At the ML-r2SCAN level, glassy Ni76B24 (remark: a learned potential made the glass) shows a formation energy of -0.10 eV/atom.

At the ML-r2SCAN level, 68.4HfO2-21.1Al2O3-10.5La2O3 glass (mol%) (remark: a learned potential made the glass) shows a static dielectric constant of 17.1.

At the ML-r²SCAN with HSE06's shift level, amorphous Nb64Ga18Bi18 oxynitride with 22% N (remark: a learned potential made the glass; this method failed a lab check) shows an estimated Tauc gap of 3.28 eV.

According to ML-r²SCAN, quasi-harmonic to first order, InTiSbO6 (P42nm) has a mean linear thermal expansion at 300 K by r2SCAN of 4.6 10⁻⁶/K.

According to ML-r²SCAN+rVV10, GeSiS4 (P21/c, no. 14) (T = 300 K) has an isotopically pure lattice thermal conductivity of 2.33 W/(m K).

At the ML-r2SCAN level, 71HfO2-25.8La2O3-3.2Sc2O3 glass (mol%) (remark: a learned potential made the glass) shows a static dielectric constant of 21.7.

At the ML-r2SCAN level, TlGa3Al8P12 (C2, no. 5) shows an estimated band gap of 1.76 eV.

According to ML-r2SCAN, Zr3Mg4Ga2 (C2/m) has a plasma frequency of 3.00 eV.

According to ML-r2SCAN, a-Al2O3 covered by NbZr (remark: a learned potential made the glass) has a unrelaxed work of separation of 3.42 J/m².

At the ML-r²SCAN+rVV10 with HSE06 band edges level, Fd-3m LaRh2(111) deposited on F-43m AlSb(110) (remark: this method failed a lab check) shows an electron barrier of 0.97 eV.

According to ML-r2SCAN, Ca2CuAl (Fm-3m) (remark: without LO-TO splitting) has a top optical phonon of 231 cm-1.

At the ML-HSE06 on a learned potential's paths level, Cl migration by the interstitial mechanism in C9H12ClN3O3Zn (P-1) (charge: 4, path: the easiest) shows a migration barrier of 0.51 eV.

At the ML-r²SCAN+U on a learned potential's paths level, P diffusing interstitially in AgCoPO4 (P-1, no. 2) (ion charge: 3, path: the easiest) shows a migration barrier of 1.15 eV.

According to ML-r2SCAN, a neutral Ag vacancy in La2RhAg (R3m) (Ag-rich) has a defect formation energy of 0.53 eV.

At the ML-r²SCAN+rVV10 with HSE06 band edges level, ML arsenene on a Pb(110) electrode (remark: this method failed a lab check) shows an electron barrier of 0.57 eV.

At the ML-r²SCAN+U on a learned potential's paths level, O diffusion via vacancies in Zr3O5(O2) (P21/m, no. 11) (ion charge: -2, path: the easiest) shows a migration barrier of 0.70 eV.

At the ML-r2SCAN level, YCr2Ge2 (I4/mmm, no. 139) (remark: without LO-TO splitting) shows a top optical phonon of 270 cm-1.

At the ML-r²SCAN+rVV10 with HSE06 band edges level, Po-site F in RbBPo3 (P21/c, no. 14) (remark: further charges may be stable) shows a transition level above valence band (0/-1) of 0.58 eV.

At the ML-r2SCAN level, the (100) surface of VMnSb (P4/nmm) shows a work function of 4.06 eV.

At the ML-r2SCAN level, a-ZrO2 covered by RuOs, with 4.5 interfacial O atoms per nm² (remark: a learned potential made the glass; this method failed a lab check) shows an effective work function of 4.95 eV.

According to ML-r2SCAN, a Pt2Pd3In(210) slab (Cmc21, no. 36) has a surface energy of 1.56 J/m2.

At the ML-r²SCAN+rVV10 level, an AgS2Te4(0001) slab (R-3m, no. 166) shows a surface energy of 0.20 J/m2.

According to ML-r2SCAN, the neutral O vacancy in tantalum dioxide fluoride (Cc, no. 9) (in the oxygen-rich limit) has a defect formation energy of 5.64 eV.

At the ML-r2SCAN level, an YHfCoRh2(211) slab (P-1, no. 2) shows a work function of 3.77 eV.

At the ML-r²SCAN+rVV10 level, bilayer IrSeBr (remark: this method failed a lab check) shows a work of separation of 0.288 J/m².

At the ML-PBEsol level, AuPt (P4/mmm, no. 123) shows a phonon-limited resistivity at 300 K of 5.9 μΩ cm.

At the ML model of a dielectric-dependent hybrid+SOC level, the Ba0.5Sr0.5Hf0.75Ti0.25O3/SrxPb1−xSnO3 (x = 0.5) interface, (001) orientation, at the in-plane lattice constant of YInO3 (remark: this method failed a lab check) shows an electron barrier from the first layer into the second of -0.63 eV.

According to ML-r²SCAN with HSE06 band edges, a native Se interstitial in wurtzite-stannite Cu2HgSiSe4 (at the allowed chemical potentials that minimize its formation energy) (remark: further charges may be stable) has a formation energy with Fermi level in mid gap of 2.09 eV.

According to ML-r²SCAN+rVV10 with HSE06 band edges, P6/mmm TaB2(0001) deposited on P2/c InNbO4(110) (remark: this method failed a lab check) has an electron barrier of 0.80 eV.

According to ML-r²SCAN+rVV10 with HSE06 band edges, Fd-3m Si(100) with a Fm-3m Rb2Te(111) overlayer has a valence offset (film less substrate) of -1.17 eV.

At the ML-r²SCAN with HSE06 band edges level, V2Ga5 on ZnSe(001) (remark: this method failed a lab check) shows an electron barrier of 0.92 eV.

According to ML-r²SCAN+rVV10, Pd(111) on InTaO4(−111) (wolframite structure) (remark: this method failed a lab check) has a work of separation of 1.27 J/m².